Wherever a method is named below, the value is a machine-learned estimate of what it would give, not a calculation or measurement. Some random noise has been added.

If you need the neutral complex binding energy for the N_i defect immediately neighbouring an extra Al atom between lattice sites in Si (Fd-3m), ML-estimated HSE06 gives 2.78 eV.
Method: ML-estimated r2SCAN+rVV10; property: relaxed interfacial work of separation; structure: the interface between Pt(111) and B-ended aluminium diboride-type TiB2(0001) containing B impurities at 3.6e14 cm⁻² (remark: this method has passed no lab check, and failed one on pairs that react); value: 3.9 J/m².
In ML-estimated r2SCAN+rVV10, the interfacial work of separation associated with the Ni(001)-on-rock salt-type TiN(001) interface carrying an amount of B equivalent to 3/4 ML (remark: this method has passed no lab check, and failed one on pairs that react) is 2.8 J/m2.
Modelling Bi at a site normally held by S as a nearest neighbour of one Zn atom in an interstitial position in bulk 2H-MoS2 with ML-estimated HSE06, one finds that the binding energy (drop in energy from two distant neutral defects to one neutral pair) is 0.66 eV.
For the segregation energy (minimum dopant energy over interface sites minus its energy within the semiconductor) for the W_i defect at the Si(110) face beneath a layer of Zn (remark: an idealized interface), the ML-estimated r2SCAN value is about -2.0 eV.
System: the nearest-neighbour pair of the As-on-Si substitution and the Na_Ge substitutional defect in SiGe; functional: ML-estimated HSE06; binding energy (neutral pair relative to its separate neutral parts, positive if bound): 2.1 eV.
ML-estimated r2SCAN predicts the interfacial dopant segregation energy for one Ti atom in an interstitial position where Sn (white tin) meets SiGe(110) (remark: an idealized interface) to be -0.7 eV.
For a system consisting of Co(0001) on CeO2(111) (fluorite structure) with H at a coverage of 0.43 ML between them (remark: this method failed a lab check: a work of adhesion's change between two substrates), the ML-estimated r2SCAN+rVV10 work of separation is 1.0 J/m2.
